Machine-learning estimates, not calculations

- R-3m RbLuSe2(10-14) on R-3m BaTiF6(11-20): surrogate r2SCAN+rVV10 work per unit area to separate the interface into two free surfaces 0.3 J/m2
- rhombohedral RbTbSe2(10-11)/hexagonal ZnO(10-10): surrogate r2SCAN+rVV10 work per unit area to separate the interface into two free surfaces 0.6 J/m2
- monoclinic HfO2(111)/tetragonal AlInAs2(100) [zincblende (110)]: surrogate r2SCAN+rVV10 work per unit area to separate the interface into two free surfaces 1.2 J/m2
- cubic Fe(110)/tetragonal Sr2TiO4(001): surrogate r2SCAN+rVV10 (remark: this method failed a lab check: work of separation) work per unit area to separate the interface into two free surfaces 0.7 J/m2